# Surrogate-model predictions for real and hypothetical materials (not first-principles results)

| Compound | Symmetry | Functional | Result |
|---|---|---|---|
| tetragonal BaSrAc2Cr2O8 | I4mm | ML-HSE06 | estimated band gap 3.39 eV |
| monoclinic BaAl2O4 | P2_1 | ML-r²SCAN | elastic shear modulus 44.0 GPa |